Machine-learning estimates, not calculations

ML-predicted hybrid DFT (HSE06) gives a pair made of an interstitial Li atom and an interstitial vanadium atom in diamond cubic Si a binding energy of the complex for (Li_i-vanadium_i) (q = +1) from Li_i (q = +1) + vanadium_i (q = 0) (energy released on pairing) of 0.4 eV.

surrogate HSE06 gives the Ga_Si-Sc_C complex in 3C-SiC in F-43m a binding energy for all-neutral constituents of 2.04 eV.

ML-estimated HSE06 gives the nearest-neighbour pair of Cl at an interstitial site and Cl substituting for O in bixbyite Y2O3 a binding energy with pair and constituents neutral of 3.24 eV.

ML-HSE06 gives a complex of Ga replacing a N atom and Ta in place of one Al atom in wurtzite AlN a binding energy of the +5 complex of -1.65 eV.

surrogate HSE06 gives a complex of Ca on the Hf sublattice and Na occupying one Hf site at nearest-neighbour separation in monoclinic HfO2 in P21/c a complex binding energy with E_F at the conduction band's bottom of -1.16 eV.

surrogate HSE06 gives the Cu_i-Na_i pair in fluorite CaF2 an energy gain upon Cu_i(+1) + Na_i(+1) → Cu_i–Na_i(+2) of -0.22 eV.

ML-predicted HSE06 gives As on In's site next to C on P's site in zinc-blende InP in F-43m a binding energy (positive if they attract) (between neutral defects) of 1.49 eV.

ML-HSE06 predicts that the nearest-neighbour configuration of a single Mg atom replacing Cu and W at a site normally held by Cu in cuprite (Cu2O) has an energy gain upon Mg_Cu(0) + W_Cu(0) → Mg_Cu–W_Cu(0) of 0.58 eV.

surrogate HSE06 gives a nearest-neighbor pair of Sr at an In site and substitutional Sn on the In sublattice in bixbyite In2O3 in Ia-3 a neutral complex dissociation energy of 2.47 eV.

ML-predicted HSE06 gives Ge occupying one Ti site with Hf occupying one Ti site as its nearest neighbour in rutile (TiO2) a binding energy (positive if they attract) (Ge_Ti(0) + Hf_Ti(0) → Ge_Ti–Hf_Ti(0)) of -0.07 eV.

estimated HSE06 gives substitutional Sc on the Si sublattice paired with a missing Hf atom in hafnon, HfSiO4 a E_B (neutral) of 1.89 eV.

surrogate HSE06 gives Nb on Zr's site next to interstitial Be in monoclinic ZrO2 a pair binding energy for a Fermi level at the conduction band's bottom of 0.11 eV.

estimated HSE06 predicts that an As_N substitution paired with substitutional tungsten on the gallium sublattice in wurtzite GaN has a binding energy of the 0 complex of 0.62 eV.

estimated HSE06 gives a nearest-neighbor pair of S on the O site and substitutional La on the Ga sublattice in β-Ga2O3 a binding energy with pair and constituents neutral of -0.24 eV.

estimated HSE06 predicts that the nearest-neighbour configuration of the Sb-on-Zn substitution and substitutional Cd on the Zn site in zinc-blende ZnSe in F-43m has a binding energy with the Fermi level at the valence band's top of 0.13 eV.

ML-estimated HSE06 gives the Sn_Ga-Ta_Ga pair in zinc-blende GaAs an equilibrium binding energy at the conduction band's bottom of 0.09 eV.

ML-predicted HSE06 gives As in place of one Zn atom paired with a Ni_i interstitial in zinc-blende ZnS in F-43m a neutral-state association energy of 0.59 eV.

ML-HSE06 predicts that the 1NN complex of N substituting for O with Sn occupying one Zn site in wurtzite ZnO in P63mc has a binding energy for all-neutral constituents of 2.73 eV.

surrogate HSE06 gives Ge occupying one Si site and Y occupying one Si site side by side in α-quartz SiO2 a binding energy (positive if they attract) (Ge_Si(0) + Y_Si(-1) → Ge_Si–Y_Si(-1)) of 0.01 eV.

estimated HSE06 predicts that the V_Zr-N_i complex in Hf0.5Zr0.5O2 in hafnia's polar orthorhombic form, with Hf and Zr in alternate (001) planes has a complex binding energy with E_F at mid-gap of 2.45 eV.

surrogate HSE06 gives S on N's site next to interstitial H in beta-Si3N4 a charge-conserving binding energy for S_N(-1) + H_i(-1) → S_N–H_i(-2) of 0.15 eV.

ML-estimated HSE06 gives a Nb atom occupying a B site paired with W at a B site in bulk hexagonal BN an energy lowering upon pairing, Nb_B(0) + W_B(0) → Nb_B–W_B(0) of 1.41 eV.

estimated HSE06 predicts that the Na-on-In substitution and a single Lu atom replacing In side by side in InGaZnO4 in P2/m (an ordered alloy) has a neutral binding energy of 0.24 eV.

ML-estimated HSE06 gives the nearest-neighbour configuration of one Ga atom in place of a host C atom and a single O atom replacing C in diamond a fixed-charge binding energy (q = +1) of 4.54 eV.